Machine-learning estimates, not calculations

We ran surrogate HSE06 on Mn_i–Li_i in antiferrodistortive O3SrTi (remark: shallow levels aren't counted) and found that its transition level above valence band (+4/+3) is 1.56 eV.
When V_Si–V_N in beta-N4Si3 is calculated with ML-estimated HSE06 (remark: shallow levels aren't counted), the transition level above valence band (+2/+1) is 0.53 eV.
When Cr_i–Be_Si in α-quartz O2Si (P3_221, No. 154) is calculated with ML-HSE06, the binding energy (positive if they attract) (between neutral defects) is 6.92 eV.
We ran surrogate HSE06 on Mg_Al–Be_La in rhombohedral AlLaO3 (remark: shallow levels aren't counted) and found that its transition level above valence band (+3/+2) is 0.03 eV.